Machine-learning estimates for materials that may not exist (not first-principles results).

Q: What does ML-r2SCAN+U give for Mn3PdPb4O8 (P-4m2)?
A: The mean sound speed is 1.95 km/s.

Task: estimate the ML-DFT-r2SCAN result for LaAg2Ga (No. 38).
Answer: mean sound speed 1.91 km/s

Task: estimate the ML-DFT-r2SCAN result for TaTi2Zn6Cr15 (No. 140).
Answer: mean sound speed 3.63 km/s

Task: estimate the ML-DFT-r2SCAN result for Ca3Nb2Ge3 (No. 193).
Answer: mean sound speed 3.59 km/s

Q: What does ML-DFT-r2SCAN give for Ca4MnZn3Cu2As4O4 (No. 119)?
A: The mean sound speed is 3.33 km/s.

Q: What does ML-DFT-r2SCAN give for Mn3Ga4 (No. 12)?
A: The mean sound speed is 2.89 km/s.

Task: estimate the ML-DFT-r2SCAN result for Ta2Co3Al (P63/mmc).
Answer: mean sound speed 3.05 km/s

Q: What does ML-DFT-r2SCAN give for Mg3Ni6PdB2 (No. 166)?
A: The mean sound speed is 3.73 km/s.

Task: estimate the ML-DFT-r2SCAN result for La2Ni6Ge (No. 12).
Answer: mean sound speed 2.41 km/s

Q: What does ML-DFT-r2SCAN give for Ca6Mg9ScTiCu7 (P4/mmm)?
A: The mean sound speed is 2.96 km/s.

Task: estimate the ML-r2SCAN+rVV10 result for AlTl3H4O8 (R3m).
Answer: mean sound speed 2.32 km/s

Q: What does ML-r2SCAN+rVV10 give for Rb2VSe5 (C2)?
A: The mean sound speed is 1.57 km/s.

Q: What does ML-DFT-r2SCAN give for Au6GaAl (No. 105)?
A: The mean sound speed is 1.24 km/s.

Task: estimate the ML-DFT-r2SCAN result for MoNi6Au (P4/mmm).
Answer: mean sound speed 3.20 km/s

Task: estimate the ML-DFT-r2SCAN result for Pa3Rh7Ge4 (No. 12).
Answer: mean sound speed 2.62 km/s

Q: What does ML-DFT-r2SCAN give for Cd2SnGeF8 (No. 38)?
A: The mean sound speed is 1.93 km/s.

Q: What does ML-r2SCAN+U give for Ni2ScNbO6 (No. 146)?
A: The mean sound speed is 4.33 km/s.

Q: What does ML-DFT-r2SCAN give for Ti15V5Fe4Sn16 (No. 44)?
A: The mean sound speed is 3.32 km/s.

Q: What does ML-DFT-r2SCAN give for Sc3Pd2Al (No. 123)?
A: The mean sound speed is 3.06 km/s.

Task: estimate the ML-r2SCAN+rVV10 result for Cr2InTe6 (No. 162).
Answer: mean sound speed 1.72 km/s

Task: estimate the ML-DFT-r2SCAN result for Sc4Si2AsP (P-3m1).
Answer: mean sound speed 4.42 km/s

Q: What does ML-DFT-r2SCAN give for BaPt4Si12 (No. 204)?
A: The mean sound speed is 1.64 km/s.

Task: estimate the ML-DFT-r2SCAN result for MoAgSi (No. 62).
Answer: mean sound speed 3.06 km/s

Q: What does ML-DFT-r2SCAN give for Ca2Pd4GaBa3 (No. 115)?
A: The mean sound speed is 1.62 km/s.